Approximate values from a learned model for real and hypothetical materials:

When the (110) surface of LaY12Mg3Ge2Pd2 [P4mm] is calculated with ML-r2SCAN, the surface energy is 1.04 J/m2. When the (113) face of NaSrAuHgAs₂ [Pmma] is calculated with ML-r²SCAN+rVV10, the surface energy is 0.65 J/m2. When the (001) face of K₂SrSiTe₄ [I-42m] is calculated with ML-r²SCAN+rVV10, the surface energy is 0.38 J/m2. We ran ML-r²SCAN+rVV10 on the (110) face of Ti₂Ru₃ [P4/nmm] and found that its surface energy is 2.84 J/m2. When the (0001) face of Ba₃Pd₇Ga₂ [R-3m] is calculated with ML-r2SCAN, the surface energy is 0.71 J/m2. We ran ML-r²SCAN+rVV10 on the (11-21) face of In₂SbAs [P3m1] and found that its surface energy is 0.61 J/m2. We ran ML-r2SCAN on the (110) face of BaAl₄O₇ [C2/c] and found that its surface energy is 1.35 J/m2. We ran ML-PBEsol on the (211) surface of Mn3Si [Pm-3m] and found that its surface energy is 2.84 J/m2. When the (111) surface of LiScW2O8 [P2/c] is calculated with ML-r2SCAN, the surface energy is 0.69 J/m2. When the (0001) face of MoB₃As₅ [P3m1] is calculated with ML-r2SCAN, the surface energy is 1.00 J/m2. When the (011) face of Sr₅CuNb₃₆O₉₆ [P1] is calculated with ML-r2SCAN, the surface energy is 0.90 J/m2. When the (10-1) face of Ag₅Au₂K₅(VSe₄)₁₂ [P-1] is calculated with ML-r2SCAN, the surface energy is 0.14 J/m2. We ran ML-r2SCAN on the (211) face of K₂SnGeBr₆ [Fm-3m] and found that its surface energy is 0.09 J/m2. We ran ML-PBEsol on the (10-11) face of Y₂CuGe₃ [P6/mmm] and found that its surface energy is 1.19 J/m2. We ran ML-PBEsol on the (11-20) surface of TiTc2 [P63/mmc] and found that its surface energy is 2.87 J/m2. We ran ML-r2SCAN on the (010) face of Ti₂VCo [Cmcm] and found that its surface energy is 2.09 J/m2.